crystal; space group; method; result
SrAu₇In₂Ge₂; Pmmn; ML-r2SCAN; ε2 at 633 nm 18.2
RbLaSi(CO₂)₄; I4̄; ML-r2SCAN shifted to the HSE06 gap; optical absorption coefficient for vertical transitions at a wavelength of 589 nm 0.0 per μm